As discussed, the ML-estimated linear thermal expansion coefficient of Al2SeO6 is 7.2 10⁻⁶/K.